Estimated by a model fitted to DFT

{"compound": "wurtzite gallium nitride", "space_group": "P6₃mc", "system": "nearest-neighbor C_Ga–Feᵢ pair", "method": "ML-predicted HSE06", "complex binding energy (positive means attraction) for n-type limit, EF = Ec [eV]": 1.57}